Neural-network predictions

[ML-DFT-r2SCAN] Si (001) with a HfAl3 overlayer, with F segregation: energy per unit interface area = 0.26 J m⁻²
[ML-DFT-r2SCAN] GaAs (001) with a PdSn3 overlayer: energy per unit interface area = 0.66 J m⁻²
[ML-DFT-r2SCAN] Ti3Cu4 on SiGe(001): energy per unit interface area = -0.35 J m⁻²
[ML-DFT-r2SCAN] Ge (001) with a W overlayer: energy per unit interface area = 1.92 J m⁻²
[ML-DFT-r2SCAN] GaN (0001) with a Nb3Pt overlayer: energy per unit interface area = 0.96 J m⁻²
[ML-DFT-r2SCAN] Cd2SeTe (110) with a Hf2Si overlayer: energy per unit interface area = 0.65 J m⁻²
[ML-DFT-r2SCAN] V2H on GaAs(001): energy per unit interface area = 0.84 J m⁻²
[ML-DFT-r2SCAN] Ge (110) with an ErSi overlayer: energy per unit interface area = 0.01 J m⁻²
[ML-DFT-r2SCAN] Si (001) with a TaAl3 overlayer: energy per unit interface area = 1.25 J m⁻²
[ML-DFT-r2SCAN] Si (001) with a PdTe overlayer, with S segregation: energy per unit interface area = 0.37 J m⁻²
[ML-DFT-r2SCAN] O-terminated diamond (001) with a Fe overlayer: energy per unit interface area = 0.29 J m⁻²
[ML-DFT-r2SCAN] Mo3Si on 4H-SiC(0001): energy per unit interface area = 2.24 J m⁻²
[ML-DFT-r2SCAN] ZnSe (110) with a PdIn overlayer: energy per unit interface area = 0.90 J m⁻²
[ML-DFT-r2SCAN] O-terminated diamond (110) with a ScGa overlayer: energy per unit interface area = -4.48 J m⁻²
[ML-DFT-r2SCAN] ZnS (001) with a RhBi overlayer: energy per unit interface area = 0.88 J m⁻²
[ML-DFT-r2SCAN] AlN (10-10) with a Bi overlayer: energy per unit interface area = 2.16 J m⁻²